Machine-learning estimates, not calculations

Q: What does ML-predicted HSE06 give for a complex of a Ga atom occupying a Ge site and S replacing an O atom in tetragonal GeO2 (remark: shallow levels aren't counted)?
A: The energy of the +1/0 transition below the conduction band bottom is 2.52 eV.

Task: estimate the surrogate HSE06 result for N on O's site next to Nb on Hf's site in hafnon, HfSiO4 (remark: shallow levels aren't counted).
Answer: distance of the +3/+2 level below the conduction band 6.62 eV

Task: estimate the ML-predicted HSE06 result for an interstitial Na atom adjacent to Sb occupying one Ga site in wurtzite GaN (remark: shallow levels aren't counted).
Answer: +3/+1 level below the conduction band minimum 0.39 eV

Q: What does surrogate HSE06 give for W occupying one Hf site next to one Mn atom in place of a host Hf atom in monoclinic HfO2 (remark: shallow levels aren't counted)?
A: The charge transition level (-2/-3) below the conduction band minimum is 0.63 eV.

Q: What does ML-predicted HSE06 give for Cl on the C sublattice immediately neighbouring substitutional O on the C site in 4H-SiC (P63mc) (remark: shallow levels aren't counted)?
A: The E_C − ε(+1/0) is 0.58 eV.

Q: What does surrogate HSE06 give for the nearest-neighbour pair of a vacant O site and Fe at a site normally held by Al in α-Al2O3 (remark: shallow levels aren't counted)?
A: The E_C − ε(+3/+2) is 7.96 eV.

Q: What does ML-estimated HSE06 give for the F_Si substitutional defect and the Pd-on-Si substitution on neighbouring sites in diamond cubic Si (Fd-3m) (remark: shallow levels aren't counted)?
A: The transition level below conduction band (+1/0) is 0.5 eV.

Task: estimate the ML-predicted HSE06 result for an extra Cu atom between lattice sites adjacent to the O monovacancy in alpha-quartz SiO2 (P3221) (remark: shallow levels aren't counted).
Answer: charge transition level (0/-1) below the conduction band minimum 1.65 eV